- interface of AlGaAs (Al content 75%) with Ga0.4375Al0.5625As0.5P0.5, coherently strained to (001)-oriented Al0.25Ga0.75As: ML-HSE06 + SOC (remark: this method failed a lab check) electron barrier from the first layer into the second -0.15 eV